# Neural-network predictions for known or invented materials (not first-principles results)

orthorhombic SmSeO3Cl (space group Pnma, no. 62) / ML-HSE06 / double refraction: 0.10
Sr4Pd3Si16As4 (space group P-43n) / ML-r2SCAN / Young's modulus E: 117 GPa